Surrogate-model predictions

ML-predicted r2SCAN+rVV10 run on monoclinic Pd5B2 (100) on fcc Al (111) finished: work of interfacial separation = 3.86 J m⁻²
ML-predicted r2SCAN+rVV10 run on rhombohedral CsGeI3 (11-20) on orthorhombic As2O5 (100) finished: work of interfacial separation = 0.74 J m⁻²
ML-predicted r2SCAN+rVV10 run on graphite-type C (0001)/Cr (110) interface (remark: this method failed its lab check) finished: work of separation (WoS) = 1.14 J m⁻²
ML-predicted r2SCAN+rVV10 run on pyrochlore Ca2Nb2O7 (110) on monoclinic PbTi3O7 (100) finished: work of interfacial separation = 1.13 J m⁻²
ML-predicted r2SCAN+rVV10 run on LaOCl (001)/Al (001) interface (remark: this method failed a lab check: a work of adhesion's change between two substrates) finished: work of separation (WoS) = 0.29 J m⁻²
ML-predicted r2SCAN+rVV10 run on hexagonal Nb5N6 (10-12) on orthorhombic SrSn (010) finished: work of interfacial separation = 1.23 J m⁻²
ML-predicted r2SCAN+rVV10 run on rock-salt HoN (100) on sulvanite-type Cu3VSe4 (100) finished: work of interfacial separation = 1.09 J m⁻²
ML-predicted r2SCAN+rVV10 run on P63/mmc Ti(0001) on Fm-3m K2Se(111) (remark: this method failed a lab check: work of separation) finished: work of interfacial separation = 0.72 J m⁻²
ML-predicted r2SCAN+rVV10 run on rhombohedral Sr2NI (11-20) on fluorite CaF2 (111) finished: work of interfacial separation = 0.45 J m⁻²
ML-predicted r2SCAN+rVV10 run on antifluorite Be2C (111) on orthorhombic AgCu2PS4 (010) finished: work of interfacial separation = 0.63 J m⁻²
ML-predicted r2SCAN+rVV10 run on monoclinic HgCdO2 (11-1) on monoclinic MgV2O6 (001) finished: work of interfacial separation = 0.88 J m⁻²
ML-predicted r2SCAN+rVV10 run on tetragonal SrS2 (001) on zircon-type ZrSiO4 (110) finished: work of interfacial separation = 0.91 J m⁻²
ML-predicted r2SCAN+rVV10 run on P4/mmm MnAl(001) on Fd-3m SrPd2(100) finished: work of interfacial separation = 3.05 J m⁻²
ML-predicted r2SCAN+rVV10 run on hexagonal AuSn (10-10) on tetragonal CoPt (001) finished: work of interfacial separation = 2.73 J m⁻²
ML-predicted r2SCAN+rVV10 run on rhombohedral Bi2Te2Se (0001) on rhombohedral YOF (0001) finished: work of interfacial separation = 0.22 J m⁻²
ML-predicted r2SCAN+rVV10 run on α-Pa (110) on orthorhombic YGe3 (010) finished: work of interfacial separation = 3.53 J m⁻²